| Formula | Space group | Method | Unscreened Drude plasma energy [eV] |
|---|---|---|---|
| Mg$_3$Al$_8$Zn$_3$Co$_8$Ni$_7$ | No. 51 | ML-r2SCAN | 3.47 |
| TiCd2SbPd6Au | P4mm | ML-r2SCAN | 3.87 |
| Zn6InAg3Hg2 | P-4m2 | ML-r2SCAN | 7.61 |
| Se$_4$As$_3$ | No. 166 | ML-r²SCAN+rVV10 | 4.13 |
| Sr$_3$Ni$_2$Ag$_3$ | No. 63 | ML-r2SCAN | 2.78 |
| Sr$_3$Mg$_8$Cu$_4$Pt$_9$ | No. 123 | ML-r2SCAN | 3.91 |
| ZrNb$_2$Si$_6$ | No. 21 | ML-r2SCAN | 3.90 |
| Zr$_4$CoNiP$_2$ | No. 11 | ML-r2SCAN | 2.67 |